Machine-learning estimates, not calculations

surrogate r2SCAN+rVV10 predicts that P4/mmm FePt(101) on R-3m NaScO2(0001) (remark: this method failed a lab check: work of separation) has a W<sub>sep</sub> of 0.65 J/m^2. surrogate r2SCAN+rVV10 predicts that a film of MgBe<sub>2</sub>N<sub>2</sub>(10-11) on ruthenium disulfide (100) has a W<sub>sep</sub> of 0.74 J/m^2. surrogate r2SCAN+rVV10 gives a film of vanadium(110) on indium oxide (11−20) (corundum structure) (remark: this method failed a lab check: a work of adhesion's change between two substrates) a W<sub>sep</sub> of 4.28 J/m^2. surrogate r2SCAN+rVV10 predicts that a film of nickel monoboride (111) on AgLaOS(102) (remark: this method failed a lab check: work of separation) has a W<sub>sep</sub> of 1.44 J/m^2. surrogate r2SCAN+rVV10 gives Fd-3m Fe3O4(100) on I41/amd BaCu2O2(001) (remark: this method failed a lab check: work of separation) a W<sub>sep</sub> of 1.52 J/m^2. surrogate r2SCAN+rVV10 predicts that a film of hafnium(0001) on indium tantalate (−111) (wolframite structure) (remark: this method failed a lab check: a work of adhesion's change between two substrates) has a W<sub>sep</sub> of 3.32 J/m^2. surrogate r2SCAN+rVV10 predicts that I-4 Zr3Te(110) on P4/mmm BaNb4O6(100) has a W<sub>sep</sub> of 3.42 J/m^2. surrogate r2SCAN+rVV10 gives a film of ZrRh<sub>3</sub>(110) on zinc silicon arsenide (110) (remark: this method failed a lab check: work of separation) a W<sub>sep</sub> of 3.51 J/m^2. surrogate r2SCAN+rVV10 predicts that a film of zirconium monosilicide (010) on cesium oxide (0001) (remark: this method failed a lab check: work of separation) has a W<sub>sep</sub> of 0.55 J/m^2. surrogate r2SCAN+rVV10 gives Fd-3m MgAl2O4(100) on Fm-3m CsF(100) a W<sub>sep</sub> of 1.3 J/m^2. surrogate r2SCAN+rVV10 predicts that a film of α-W(111) on aluminum diboride (10-11) has a W<sub>sep</sub> of 4.02 J/m^2. surrogate r2SCAN+rVV10 gives Fd-3m YNi2(100) on Pm-3m AuZn(100) a W<sub>sep</sub> of 3.19 J/m^2. surrogate r2SCAN+rVV10 predicts that a film of zirconium(10-10) on copper(II) sulfide (0001) has a W<sub>sep</sub> of 4.11 J/m^2. surrogate r2SCAN+rVV10 gives a film of beryllium(10-10) on CoSn(0001) a W<sub>sep</sub> of 4.23 J/m^2. surrogate r2SCAN+rVV10 gives a film of calcium(111) on iron diarsenide (010) (remark: this method failed a lab check: work of separation) a W<sub>sep</sub> of 1.98 J/m^2. surrogate r2SCAN+rVV10 gives a film of krypton difluoride (101) on tellurium(10-10) a W<sub>sep</sub> of 1.32 J/m^2. surrogate r2SCAN+rVV10 predicts that P21/c Ca3WO6(001) on Pm-3m TlBr(110) has a W<sub>sep</sub> of 0.85 J/m^2. surrogate r2SCAN+rVV10 predicts that Sb(0001) on HfGeO4(001) (scheelite structure) (remark: this method failed a lab check: a work of adhesion's change between two substrates) has a W<sub>sep</sub> of 0.29 J/m^2. surrogate r2SCAN+rVV10 gives a film of ScPt<sub>3</sub>(110) on YMg(100) a W<sub>sep</sub> of 4.97 J/m^2. surrogate r2SCAN+rVV10 predicts that Fd-3m LuIr2(111) on R-3m B6O(0001) (remark: this method failed a lab check: work of separation) has a W<sub>sep</sub> of 4.81 J/m^2. surrogate r2SCAN+rVV10 predicts that Pm-3m FeCo(110) on I41/amd YSi2(103) has a W<sub>sep</sub> of 3.23 J/m^2. surrogate r2SCAN+rVV10 predicts that a film of neodymium monotelluride (100) on silver(110) has a W<sub>sep</sub> of 1.17 J/m^2. surrogate r2SCAN+rVV10 gives a film of thorium oxysulfide (001) on Cu<sub>2</sub>HgSiTe<sub>4</sub>(001) a W<sub>sep</sub> of 0.4 J/m^2. surrogate r2SCAN+rVV10 gives a film of cobalt disilicide (110) on HfRu(100) a W<sub>sep</sub> of 4.53 J/m^2. surrogate r2SCAN+rVV10 predicts that a film of tungsten(110) on osmium diboride (210) (ruthenium diboride structure) (remark: this method has passed no lab check, and failed one on pairs that react) has a W<sub>sep</sub> of 4.72 J/m^2. surrogate r2SCAN+rVV10 gives a film of Ta<sub>5</sub>N<sub>6</sub>(0001) on YMg(111) a W<sub>sep</sub> of 3.68 J/m^2. surrogate r2SCAN+rVV10 gives a film of Cu<sub>3</sub>VS<sub>4</sub>(110) on cadmium fluoride (110) a W<sub>sep</sub> of 0.81 J/m^2. surrogate r2SCAN+rVV10 gives a film of manganese aluminum (001) on dimolybdenum boride (211) a W<sub>sep</sub> of 4.34 J/m^2. surrogate r2SCAN+rVV10 predicts that a film of tantalum arsenide (103) on hexaindium heptasulfide (100) (remark: this method failed a lab check: work of separation) has a W<sub>sep</sub> of 0.8 J/m^2. surrogate r2SCAN+rVV10 gives a film of α-W(110) on BiAlO<sub>3</sub>(11-20) (remark: this method failed a lab check: work of separation) a W<sub>sep</sub> of 3.34 J/m^2. surrogate r2SCAN+rVV10 predicts that a film of aluminum diboride (10-11) on vanadium(100) has a W<sub>sep</sub> of 4.61 J/m^2. surrogate r2SCAN+rVV10 predicts that a film of BaNb<sub>4</sub>O<sub>6</sub>(100) on palladium(110) has a W<sub>sep</sub> of 3.52 J/m^2.